ML estimates for possibly hypothetical materials.

Within ML-r2SCAN+rVV10 with HSE06 band edges, InSb (110) contacted by YP (100) (remark: this method failed a lab check) is found to have a barrier height Φ_Bn of -0.06 eV.
the crystalline Ni₃W/Al₂O₃ interface was studied in ML-r²SCAN (remark: a learned potential made the glass), where its ideal work of separation with unrelaxed surfaces equals 2.03 J m⁻².
Within ML-r²SCAN, Ba8In2Ga [P-1] is found to have a bare plasma frequency ω_pl of 1.09 eV.
Within ML-r2SCANh, Gd2HfTiO7 [Fd-3m] is found to have an optical permittivity ε_opt of 4.59.